Er<sub>5</sub>Sn<sub>2</sub>Te<sub>2</sub> [#64], (3 1 1) face by ML-DFT-r2SCAN -> E<sub>surf</sub> 0.87 J/m²
AcCaCuSSe<sub>2</sub> [#148] by ML-DFT-r2SCAN -> hole effective mass 1.74 mₑ